Estimated by a model fitted to DFT

* P63/mmc InGaO3(11-20) on F-43m VFeSb(110): ML-r2SCAN+rVV10 interface separation energy 2.05 J m-2
* GaAs(100) (F-43m) on a Bi2Al4O9(001) (Pbam) substrate: ML-r2SCAN+rVV10 interface separation energy 1.05 J m-2
* ScAlO3(001) (Pnma) on a CdSe(10-10) (P63mc) substrate: ML-r2SCAN+rVV10 interface separation energy 0.54 J m-2
* Ag2SO4(001) (Fddd) on a CaPtF6(01-12) (R-3) substrate: ML-r2SCAN+rVV10 interface separation energy 0.63 J m-2
* MoSi2(001) (I4/mmm) on an ErAs(100) (Fm-3m) substrate: ML-r2SCAN+rVV10 interface separation energy 1.61 J m-2
* Ni3Si(100) (Pm-3m) on an AgGaTe2(110) (I-42d) substrate: ML-r2SCAN+rVV10 (remark: this method failed a lab check: work of separation) interface separation energy 2.31 J m-2
* TaB(111) (Cmcm) on a TiRe(111) (Pm-3m) substrate: ML-r2SCAN+rVV10 interface separation energy 5.02 J m-2
* MgS(100) (Fm-3m) on a ZrO2(111) (Fm-3m) substrate: ML-r2SCAN+rVV10 interface separation energy 0.56 J m-2
* C-terminated Ti3AlC(001) (antiperovskite structure)/Hf(0001) interface: ML-r2SCAN+rVV10 (remark: this method has passed no lab check, and failed one on pairs that react) work of interfacial separation per unit area 3.73 J m-2
* BaO2(001) (I4/mmm) on a Bi2TeO5(100) (Aem2) substrate: ML-r2SCAN+rVV10 interface separation energy 0.51 J m-2
* ZrSi(010) (Cmcm) on a K2Pt(111) (Fm-3m) substrate: ML-r2SCAN+rVV10 (remark: this method failed a lab check: work of separation) interface separation energy 0.51 J m-2
* Fm-3m LaH2(111) on F-43m NiMnSb(100): ML-r2SCAN+rVV10 interface separation energy 2.11 J m-2
* Li2PdO2(001) (Immm) on a RuAs2(010) (Pnnm) substrate: ML-r2SCAN+rVV10 interface separation energy 0.44 J m-2
* ZnTe(111)A (F-43m) on a KSmS2(0001) (R-3m) substrate: ML-r2SCAN+rVV10 interface separation energy 0.29 J m-2
* Hf2Si(101) (I4/mcm) on a ZrS2(0001) (P-3m1) substrate: ML-r2SCAN+rVV10 (remark: this method failed a lab check: work of separation) interface separation energy 1.54 J m-2
* Zr3AlN(001) (Cmcm) on an Er(10-10) (P63/mmc) substrate: ML-r2SCAN+rVV10 interface separation energy 2.7 J m-2